Task: estimate the ML-r²SCAN+U result for RaMn(PO4)2 (C2/m) (at 300 K).
Answer: frequency below which phonons contribute 50% of κL 111 cm-1

Q: What does ML-r²SCAN give for Sc3ZrCo4 (R-3m)?
A: The bulk modulus is 112 GPa.